Surrogate-model predictions:

When a (2 1 0)-oriented surface of SmAsZn (Pnma, orthorhombic) is calculated with ML-r2SCAN, the work function is 3.6 eV.